Predictions of a model fitted to DFT for known or invented materials (not simulated directly).

According to ML-r2SCAN+D3, a-Se₆₅Si₁₇Te₁₈ (remark: a learned potential made the glass) has a formation energy of -0.2 eV atom⁻¹.
At the ML-DFT-r2SCAN level, amorphous Ti-doped SiO2 (11 cation % Ti) (remark: a learned potential made the glass) shows a formation energy of -2.9 eV atom⁻¹.
At the ML-DFT-r2SCAN level, a-Si₀.₆₇Al₀.₂₂Ti₀.₁₁O₁.₈₉ (remark: a learned potential made the glass) shows a formation energy of -3.0 eV atom⁻¹.
According to ML-DFT-r2SCAN, a-Si₀.₆₇La₀.₂₆Al₀.₀₇O₁.₈₃₅ (remark: a learned potential made the glass) has a formation energy of -3.2 eV atom⁻¹.
According to ML-DFT-r2SCAN, a-Ge₀.₆₉Al₀.₃₁O₁.₈₄₅ (remark: a learned potential made the glass) has a formation energy of -2.4 eV atom⁻¹.
At the ML-DFT-r2SCAN level, a-Te₀.₇₇Sc₀.₁₇Ti₀.₀₆O₁.₉₁₅ (remark: a learned potential made the glass) shows a formation energy of -1.8 eV atom⁻¹.
At the ML-r2SCAN+D3 level, a-Ge₁₈S₈₂ (remark: a learned potential made the glass) shows a formation energy of -0.1 eV atom⁻¹.
According to ML-r2SCAN+D3, a-As₃₁Ge₁₉S₅₀ (remark: a learned potential made the glass) has a formation energy of -0.1 eV atom⁻¹.
According to ML-DFT-r2SCAN, a-Si₀.₆₃La₀.₃₇O₁.₈₁₅ (remark: a learned potential made the glass) has a formation energy of -3.2 eV atom⁻¹.
According to ML-r2SCAN+D3, amorphous As48Ge21Te31 (remark: a learned potential made the glass) has a formation energy of 0.1 eV atom⁻¹.
According to ML-r2SCAN+D3, a-As₁₂Ge₁₆Te₇₂ (remark: a learned potential made the glass) has a formation energy of 0.1 eV atom⁻¹.
At the ML-r2SCAN+D3 level, a-As₁₁Ge₁₂Se₇₇ (remark: a learned potential made the glass) shows a formation energy of 0.0 eV atom⁻¹.
According to ML-r2SCAN+D3, a-As₂₅Ge₂₂S₄₆Si₇ (remark: a learned potential made the glass) has a formation energy of -0.2 eV atom⁻¹.
At the ML-r2SCAN+D3 level, a-Ge₃₀S₃₆Sb₂₀Te₁₄ (remark: a learned potential made the glass) shows a formation energy of -0.1 eV atom⁻¹.
According to ML-DFT-r2SCAN, amorphous Si62Ta32Sc6 oxynitride with 12% N (remark: a learned potential made the glass) has a formation energy of -2.7 eV atom⁻¹.
At the ML-DFT-r2SCAN level, amorphous As70Al18Sc12 oxynitride with 27% N (remark: a learned potential made the glass) shows a formation energy of -1.8 eV atom⁻¹.
According to ML-DFT-r2SCAN, a-TaAlOxNy (Ta:Al = 90:10, O:N = 73:27) (remark: a learned potential made the glass) has a formation energy of -2.3 eV atom⁻¹.
At the ML-r2SCAN+D3 level, a-Ge₆Sb₁₄Se₅₇Te₂₃ (remark: a learned potential made the glass) shows a formation energy of 0.0 eV atom⁻¹.
At the ML-DFT-r2SCAN level, amorphous Sr75S25 oxide (remark: a learned potential made the glass) shows a formation energy of -2.9 eV atom⁻¹.
According to ML-r2SCAN+D3, amorphous Ge46Ga11Si15S13Te15 (remark: a learned potential made the glass) has a formation energy of -0.1 eV atom⁻¹.
According to ML-DFT-r2SCAN, a-SiAlOxNy (Si:Al = 58:42, O:N = 93:7) (remark: a learned potential made the glass) has a formation energy of -2.8 eV atom⁻¹.
According to ML-DFT-r2SCAN, a-Ti₀.₄₆Ta₀.₃₆Si₀.₁₈O₂.₁₈ (remark: a learned potential made the glass) has a formation energy of -2.9 eV atom⁻¹.
At the ML-r2SCAN+D3 level, a-Ge₂₄Se₆₃Si₁₃ (remark: a learned potential made the glass) shows a formation energy of -0.3 eV atom⁻¹.
According to ML-DFT-r2SCAN, amorphous Si67Y16La12Sc5 oxide (remark: a learned potential made the glass) has a formation energy of -3.2 eV atom⁻¹.
According to ML-DFT-r2SCAN, amorphous Si92La8 oxynitride with 7% N (remark: a learned potential made the glass) has a formation energy of -2.8 eV atom⁻¹.
At the ML-DFT-r2SCAN level, amorphous Sb59Al22La19 oxynitride with 40% N (remark: a learned potential made the glass) shows a formation energy of -1.7 eV atom⁻¹.
According to ML-DFT-r2SCAN, a-Si₀.₇₁Al₀.₁₉La₀.₁O₁.₈₅₅ (remark: a learned potential made the glass) has a formation energy of -3.0 eV atom⁻¹.
According to ML-DFT-r2SCAN, a-Si₀.₈₁Al₀.₁₃La₀.₀₆O₁.₉₀₅ (remark: a learned potential made the glass) has a formation energy of -3.0 eV atom⁻¹.
According to ML-DFT-r2SCAN, a-Si₀.₆₃Al₀.₂₃Ti₀.₁₄O₁.₈₈₅ (remark: a learned potential made the glass) has a formation energy of -3.0 eV atom⁻¹.
At the ML-DFT-r2SCAN level, a-Al₀.₆₁Si₀.₁₅La₀.₁₄Ta₀.₁O₁.₆₇₅ (remark: a learned potential made the glass) shows a formation energy of -3.2 eV atom⁻¹.
At the ML-DFT-r2SCAN level, amorphous Y46Se33Al17Sc4 oxynitride with 12% N (remark: a learned potential made the glass) shows a formation energy of -2.8 eV atom⁻¹.
According to ML-DFT-r2SCAN, a-Mg₀.₄₁Al₀.₂₆La₀.₂₄Si₀.₀₉O₁.₃₄ (remark: a learned potential made the glass) has a formation energy of -3.2 eV atom⁻¹.